Rough figures, taken from calculations and perturbed at random

crystal & symmetry & system & theory & result \\
\hline
wurtzite ZnO & P63mc & Ag_Zn-F_O complex & approximate HSE06 & location of ε(+1/0) above the valence band edge 0.64 eV \\
Hf0.5Zr0.5O2 in hafnia's polar orthorhombic form, with Hf and Zr in alternate (001) planes & - & silicon at a hafnium site next to a tantalum atom occupying a hafnium site & approximate HSE06 & ε(+1/-1) − E_V 4.52 eV \\
ferroelectric orthorhombic HfO2 & - & nearest-neighbor pair of substitutional silicon on the hafnium sublattice and an aluminum atom occupying a hafnium site & approximate HSE06 & thermodynamic 0/-1 level above the valence band 0.91 eV \\